Machine-learning estimates, not calculations

Calculations on nickel (100) deposited on diniobium carbide (100) with ML-predicted r2SCAN+rVV10 yield an interface separation energy of 3.8 J/m2. Calculations on Fm-3m La(111) on R-3m CaCN2(01-12) with ML-predicted r2SCAN+rVV10 (remark: this method failed a lab check: work of separation) yield an interface separation energy of 0.8 J/m2. With ML-predicted r2SCAN+rVV10, we obtain for zirconium ditelluride (0001) deposited on ThNi2 (10-11) an interface separation energy of 1.3 J/m2. With ML-predicted r2SCAN+rVV10, we obtain for dimolybdenum nitride (001) deposited on Nb4N5 (100) an interface separation energy of 2.4 J/m2.